1. Zn3(BO3)P (P63/mmc), B vacancy, in the growth that favours it most: ML-r2SCAN with HSE06 band edges (remark: further charges may be stable) formation energy with Fermi level in mid gap 5.3 eV
2. Pb₂(SO₄)F₂ (lead fluoride sulfate) (No. 15), hydrogen in an interstitial position (Hᵢ), growth conditions giving the lowest defect formation energy: ML-r2SCAN with HSE06 band edges (remark: further charges may be stable) formation energy with Fermi level in mid gap 1.2 eV
3. BiSbSe3 (P2/m), Sn on Bi's site, in the growth that favours it most: ML-r2SCAN+rVV10 with HSE06 band edges (remark: further charges may be stable) formation energy with Fermi level in mid gap 0.1 eV
4. GeRhTe (No. 61), substitutional palladium impurity at the tellurium site (Pd_{Te}), growth conditions giving the lowest defect formation energy: ML-r2SCAN with HSE06 band edges (remark: further charges may be stable) formation energy with Fermi level in mid gap 2.2 eV
5. Y2W3O12 (P-1), W vacancy, in the growth that favours it most: ML-r2SCAN with HSE06 band edges (remark: further charges may be stable) formation energy with Fermi level in mid gap 6.7 eV
6. YTaO4 (P2/c), Er on Y's site: an ML model of the study of a defect (r2SCAN, against HSE06's band edges) (remark: further charges may be stable) defect's formation energy in mid-gap, under the growth that favours it 0.0 eV
7. Hg₂S₁₃Se₃Zn₁₄ (No. 160), substitutional oxygen impurity at the sulfur site (O_{S}), growth conditions giving the lowest defect formation energy: ML-r2SCAN+rVV10 with HSE06 band edges (remark: further charges may be stable) formation energy with Fermi level in mid gap 0.8 eV
8. Y₂Si₂O₇ (YDS) (No. 14), substitutional chlorine impurity at the oxygen site (Cl_{O}), growth conditions giving the lowest defect formation energy: ML-r2SCAN with HSE06 band edges (remark: further charges may be stable) formation energy with Fermi level in mid gap 1.4 eV
9. monoclinic double perovskite InNbO₆Sr₂, substitutional tungsten impurity at the niobium site (W_{Nb}), growth conditions giving the lowest defect formation energy: ML-r2SCAN with HSE06 band edges (remark: further charges may be stable) formation energy with Fermi level in mid gap -1.1 eV
10. CdK₂SiTe₄ (No. 8), potassium-site vacancy (V_{K}), growth conditions giving the lowest defect formation energy: ML-r2SCAN+rVV10 with HSE06 band edges (remark: further charges may be stable) formation energy with Fermi level in mid gap 0.3 eV
11. BrMg₂N (No. 33), substitutional europium impurity at the magnesium site (Eu_{Mg}): an ML model of the study of a defect (r2SCAN, against HSE06's band edges) (remark: further charges may be stable) defect's formation energy in mid-gap, under the growth that favours it 1.3 eV
12. CuAg2Ge2Si3P6 (P-3), In on Cu's site, in the growth that favours it most: ML-r2SCAN with HSE06 band edges (remark: further charges may be stable) formation energy with Fermi level in mid gap 1.7 eV
13. Cd₃O₅Sn (No. 4), oxygen-site vacancy (V_{O}), growth conditions giving the lowest defect formation energy: ML-r2SCAN with HSE06 band edges (remark: further charges may be stable) formation energy with Fermi level in mid gap -1.6 eV
14. Cd₄S₃Se (No. 2), selenium on the cadmium site (Se_{Cd}), growth conditions giving the lowest defect formation energy: ML-r2SCAN+rVV10 with HSE06 band edges (remark: further charges may be stable) formation energy with Fermi level in mid gap 1.6 eV
15. AlCl₄In (No. 112), chlorine self-interstitial (Clᵢ), growth conditions giving the lowest defect formation energy: ML-r2SCAN with HSE06 band edges (remark: further charges may be stable) formation energy with Fermi level in mid gap 0.5 eV
16. LaGaO₃ (lanthanum gallium oxide) (No. 62), substitutional zinc impurity at the lanthanum site (Zn_{La}), growth conditions giving the lowest defect formation energy: ML-r2SCAN with HSE06 band edges (remark: further charges may be stable) formation energy with Fermi level in mid gap 1.2 eV
17. double perovskite Ba₂NbO₆Tm, substitutional ruthenium impurity at the niobium site (Ru_{Nb}), growth conditions giving the lowest defect formation energy: ML-r2SCAN with HSE06 band edges (remark: further charges may be stable) formation energy with Fermi level in mid gap -0.3 eV
18. Ca2ZnO3 (Cmc21), N on O's site, in the growth that favours it most: ML-r2SCAN with HSE06 band edges (remark: further charges may be stable) formation energy with Fermi level in mid gap 2.7 eV
19. LiScSe₃Sr (No. 9), hydrogen in an interstitial position (Hᵢ): an ML model of the study of a defect (r2SCAN, against HSE06's band edges) (remark: further charges may be stable) defect's formation energy in mid-gap, under the growth that favours it 1.6 eV
20. Er₃LuNa₄Se₈ (No. 87), sodium on the erbium site (Na_{Er}), growth conditions giving the lowest defect formation energy: ML-r2SCAN with HSE06 band edges (remark: further charges may be stable) formation energy with Fermi level in mid gap -0.3 eV
21. SiSF8 (P1), S on F's site, in the growth that favours it most: ML-r2SCAN with HSE06 band edges (remark: further charges may be stable) formation energy with Fermi level in mid gap 1.9 eV
22. Bi₃SbTe₆ (No. 11), boron in an interstitial position (Bᵢ): an ML model of the study of a defect (r2SCAN+rVV10, against HSE06's band edges) (remark: further charges may be stable) defect's formation energy in mid-gap, under the growth that favours it 1.8 eV
23. CuHg₂InSe₄ (No. 8), hydrogen in an interstitial position (Hᵢ): an ML model of the study of a defect (r2SCAN+rVV10, against HSE06's band edges) (remark: further charges may be stable) defect's formation energy in mid-gap, under the growth that favours it 0.9 eV
24. GaN₄PZn₂ (No. 82), substitutional carbon impurity at the phosphorus site (C_{P}): an ML model of the study of a defect (r2SCAN, against HSE06's band edges) (remark: further charges may be stable) defect's formation energy in mid-gap, under the growth that favours it 3.4 eV
25. Cu₂MgS₂Se₂Si (No. 42), hydrogen in an interstitial position (Hᵢ), growth conditions giving the lowest defect formation energy: ML-r2SCAN with HSE06 band edges (remark: further charges may be stable) formation energy with Fermi level in mid gap 1.8 eV
26. BP (boron monophosphide) (No. 216), substitutional aluminum impurity at the boron site (Al_{B}): an ML model of the study of a defect (r2SCAN, against HSE06's band edges) (remark: further charges may be stable) defect's formation energy in mid-gap, under the growth that favours it 2.6 eV
27. GeOs₂Si (No. 4), silicon on the osmium site (Si_{Os}), growth conditions giving the lowest defect formation energy: ML-r2SCAN+rVV10 with HSE06 band edges (remark: further charges may be stable) formation energy with Fermi level in mid gap 1.7 eV
28. As₄Ba₃CuLa (No. 14), copper on the lanthanum site (Cu_{La}), growth conditions giving the lowest defect formation energy: ML-r2SCAN+rVV10 with HSE06 band edges (remark: further charges may be stable) formation energy with Fermi level in mid gap 1.8 eV
29. BaMoS₄ (No. 51), silver in an interstitial position (Agᵢ): an ML model of the study of a defect (r2SCAN+rVV10, against HSE06's band edges) (remark: further charges may be stable) defect's formation energy in mid-gap, under the growth that favours it 0.5 eV
30. AlCuHg₂S₄ (No. 82), substitutional magnesium impurity at the aluminum site (Mg_{Al}), growth conditions giving the lowest defect formation energy: ML-r2SCAN+rVV10 with HSE06 band edges (remark: further charges may be stable) formation energy with Fermi level in mid gap 0.6 eV
31. K2TeO3 (P-3), I on Te's site, in the growth that favours it most: ML-r2SCAN with HSE06 band edges (remark: further charges may be stable) formation energy with Fermi level in mid gap 1.4 eV
32. KLi₂Tb₃Te₆ (No. 166), terbium self-interstitial (Tbᵢ), growth conditions giving the lowest defect formation energy: ML-r2SCAN+rVV10 with HSE06 band edges (remark: further charges may be stable) formation energy with Fermi level in mid gap 0.6 eV